Neural-network predictions for possibly hypothetical materials

an ML model of a dielectric-dependent hybrid + SOC run on interface of NaTaO3 with NaSbO3 on a (001) CaZr0.5Ge0.5O3 substrate (remark: this method failed a lab check) finished: band offset CBM(NaSbO3) − CBM(NaTaO3) = -1.41 eV
ML-r2SCAN run on rhombohedral KTl2Al3F12 (#166) finished: effective mass of electrons = 1.68 m_0
ML-r2SCAN run on tetragonal YTaPd4SnGe (#123) finished: bulk modulus = 143 GPa
ML-r2SCAN run on orthorhombic Hf2CrMoN8 (#71), (123) facet finished: E_vac − EF = 4.69 eV
ML-r2SCAN+rVV10 run on R-3m NaInSe2(10-14)/Amm2 BaTiO3(010) interface (remark: this method failed a lab check) finished: work of interfacial separation = 0.72 J m⁻²
ML-r2SCAN run on tetragonal Sc4SnNi (#123) finished: formation energy = -0.44 eV per atom
ML-r2SCAN run on Ti4N (Cmce), (010) surface finished: adsorption energy E_ads of N at the r2SCAN level = -2.98 eV
ML-r2SCAN+rVV10 run on amorphous niobium phosphorus tungsten oxide (Nb0.71P0.19W0.1O2.55) (remark: a learned potential made the glass) finished: mass density = 3.89 g cm⁻³
ML-r2SCAN+rVV10 run on tetragonal SrSnCl4 (#119) finished: bulk modulus = 27.5 GPa
ML-r2SCAN with HSE06's shift run on amorphous Si–B–O–N (33.7 at.% Si, 3.3 at.% B, 44.1 at.% O and 18.9 at.% N) (remark: a learned potential made the glass; this method failed a lab check) finished: predicted Tauc gap = 5.47 eV
ML-r2SCAN+rVV10 run on a-Te-Se-In-Ga (32 at.% Se, 11 at.% In and 6 at.% Ga, balance Te) (remark: a learned potential made the glass) finished: Young's modulus = 22.3 GPa
ML-r2SCAN+rVV10 run on Rh(111) on Cu2O(111) (cuprite structure) (remark: this method failed a lab check) finished: work of separation (WoS) = 2.43 J m⁻²